NbAs3O8 in Pc by ML-DFT-r2SCAN -> bulk elastic modulus 40 GPa
Y0.5Bi0.5InO3–KNbO3 heterointerface on AgTaO3(001) by an ML model of a dielectric-dependent hybrid+SOC (remark: this method failed a lab check) -> valence band offset ΔE_v (positive if lower in the second layer) 0.9 eV
crystalline TaTiN2 on amorphous Al2O3 by ML-DFT-r2SCAN (remark: a learned potential made the glass; this method failed a lab check) -> EWF 5.0 eV
C20H14O10Zn in P-1, No. 2 by ML-r2SCAN+rVV10 -> predicted bandgap 2.5 eV